Rough figures, taken from calculations and perturbed at random

approximate HSE06 hybrid DFT gives the O_C-Vac_Si complex in 3C-SiC (F-43m) (remark: v_Si can rearrange into a lower defect) a binding energy (positive if they attract) (between neutral defects) of 4.86 eV. approximate r2SCAN meta-GGA predicts that Pd hopping between interstitial positions in GeO₂ (P4₂/mnm) (rutile, charge state +2) has a migration barrier (along [0 0 1]) of 1.07 eV. approximate HSE06 hybrid DFT predicts that the Si_Hf-Oᵢ complex in m-HfO₂ has a binding energy (positive if they attract) (Si_Hf(0) + O_i(-2) → Si_Hf–O_i(-2)) of 0.63 eV. approximate HSE06 hybrid DFT predicts that the Ge_Al-Hf_Al complex in alpha-Al₂O₃ (R-3c) (remark: some electrons of Ge_Al–Hf_Al(-4) may be the host's own; Ge_Al–Hf_Al(-4) may not be converged; the host may rearrange around Ge_Al–Hf_Al(-4)) has a transition level above valence band (-2/-4) of 8.23 eV.